Within ML-r²SCAN with HSE06 band edges, interstitial H in Cu2B2SeS3 (C2) (in the growth that favours it most) (remark: further charges may be stable) is found to have a formation energy with Fermi level at valence band top (charge -1) of 3.08 eV.

Within ML-r2SCAN meta-GGA, CaIn₂GeSb₄ (I4̄2m, tetragonal) is found to have a gap slope with pressure of 60 meV/GPa.